# Neural-network predictions for real and hypothetical materials (not calculations)

Q: What does ML-r²SCAN give for largely disordered LuPt in contact with a-Al<sub>2</sub>O<sub>3</sub> (remark: a learned potential made the glass)?
A: The work of separation with slabs frozen at the interface geometry is 3.5 J m⁻².

Q: What does ML-r²SCAN give for ReZr in contact with a-HfSiO<sub>4</sub>, with 4.5 interfacial O atoms per nm² (remark: a learned potential made the glass)?
A: The work of separation with slabs frozen at the interface geometry is 2.3 J m⁻².

Q: What does ML-r²SCAN give for crystalline ZrScN2 on amorphous Al2O3 (remark: a learned potential made the glass)?
A: The work of separation with slabs frozen at the interface geometry is 1.7 J m⁻².

Q: What does ML-r²SCAN give for Fe<sub>3</sub>Os in contact with a-ZrO<sub>2</sub> (remark: a learned potential made the glass)?
A: The work of separation with slabs frozen at the interface geometry is 2.4 J m⁻².

Q: What does ML-r²SCAN give for W<sub>3</sub>Al in contact with a-HfSiO<sub>4</sub> (remark: a learned potential made the glass)?
A: The work of separation with slabs frozen at the interface geometry is 1.5 J m⁻².

Task: estimate the ML-r²SCAN result for crystalline Zr<sub>3</sub>NbN<sub>4</sub> in contact with a-ZrO<sub>2</sub> (remark: a learned potential made the glass).
Answer: work of separation with slabs frozen at the interface geometry 2.5 J m⁻²

Q: What does ML-r²SCAN give for largely disordered Zr3Os on amorphous Al2O3 with 7 O/nm² between them (remark: a learned potential made the glass)?
A: The work of separation with slabs frozen at the interface geometry is 2.9 J m⁻².

Q: What does ML-r²SCAN give for Ta<sub>3</sub>In in contact with a-HfO<sub>2</sub>, with 7 interfacial O atoms per nm² (remark: a learned potential made the glass)?
A: The work of separation with slabs frozen at the interface geometry is 2.5 J m⁻².

Q: What does ML-r²SCAN give for largely disordered Hf<sub>3</sub>Zr in contact with a-ZrO<sub>2</sub>, with 2 interfacial O atoms per nm² (remark: a learned potential made the glass)?
A: The work of separation with slabs frozen at the interface geometry is 4.5 J m⁻².

Task: estimate the ML-r²SCAN result for crystalline W<sub>3</sub>TiC<sub>4</sub> in contact with a-ZrO<sub>2</sub> (remark: a learned potential made the glass).
Answer: work of separation with slabs frozen at the interface geometry 1.7 J m⁻²

Q: What does ML-r²SCAN give for V3Tc on amorphous ZrO2 with 4.5 O/nm² between them (remark: a learned potential made the glass)?
A: The work of separation with slabs frozen at the interface geometry is 3.6 J m⁻².

Task: estimate the ML-r²SCAN result for Au<sub>3</sub>In in contact with a-Al<sub>2</sub>O<sub>3</sub> (remark: a learned potential made the glass).
Answer: work of separation with slabs frozen at the interface geometry 0.6 J m⁻²

Q: What does ML-r²SCAN give for largely disordered Sc<sub>3</sub>Ir in contact with a-ZrO<sub>2</sub> (remark: a learned potential made the glass)?
A: The work of separation with slabs frozen at the interface geometry is 4.8 J m⁻².

Task: estimate the ML-r²SCAN result for WCa in contact with a-HfO<sub>2</sub> (remark: a learned potential made the glass).
Answer: work of separation with slabs frozen at the interface geometry 2.7 J m⁻²

Q: What does ML-r²SCAN give for crystalline AlRe on amorphous HfO2 (remark: a learned potential made the glass)?
A: The work of separation with slabs frozen at the interface geometry is 2.8 J m⁻².

Q: What does ML-r²SCAN give for Co<sub>3</sub>Mn in contact with a-Al<sub>2</sub>O<sub>3</sub> (remark: a learned potential made the glass)?
A: The work of separation with slabs frozen at the interface geometry is 1.7 J m⁻².